Machine-learning estimates, not calculations

| Compound | Theory | Remark | Separation work [J/m^2] |
|---|---|---|---|
| bcc K(100)/orthorhombic ZrGe2(001) | estimated r2SCAN+rVV10 | - | 0.83 |
| WC-type ZrTe(11-20)/monoclinic ZnWO4(110) | estimated r2SCAN+rVV10 | this method failed a lab check: work of separation | 1.55 |
| R3m CsGeI3(11-20) on Imma NiFe2O4(100) [spinel (110)] | estimated r2SCAN+rVV10 | - | 0.62 |
| cubic LuRh2(111)/orthorhombic Mo2C(010) | estimated r2SCAN+rVV10 | - | 4.44 |